# Machine-learning estimates for known or invented materials (not simulated directly)

Formula  Functional  Remark  Metal–substrate work of adhesion W_a (not exceeding 2σ_metal) [J/m2]
Ca(111) on top of fluorite-structured ThO₂(110)  ML-r2SCAN+rVV10  this method failed a lab check  1.11